Estimates, from a fitted model

ML-estimated polycrystalline Young's modulus [GPa]
Mg10.1Ni16Ge2.9 is 150
Al5Co4Pt is 238
YbMgPt4 is 177
CsAlS2 is 25.2
cubic Sm3NbO7 (Fm-3m) is 187